# Values estimated by a neural network for known or invented materials (not calculations)

Task: estimate the ML-HSE06 result for glassy Si<sub>15</sub>Ge<sub>6</sub>Sb<sub>9</sub>Te<sub>34</sub>S<sub>36</sub> (remark: a learned potential made the glass).
Answer: predicted bandgap without tail states 1.95 eV

Task: estimate the ML-r2SCAN result for amorphous Si86La14 oxide (remark: a learned potential made the glass).
Answer: predicted gap with tail states 4.60 eV

Task: estimate the ML-HSE06 result for amorphous Ge30Si29Te19As22 (remark: a learned potential made the glass).
Answer: predicted bandgap without tail states 1.55 eV

Task: estimate the ML-HSE06 result for glassy 41.9SiO<sub>2</sub>-19.8La<sub>2</sub>O<sub>3</sub>-38.3TiO<sub>2</sub> (mol%) (remark: a learned potential made the glass).
Answer: predicted gap with tail states 4.72 eV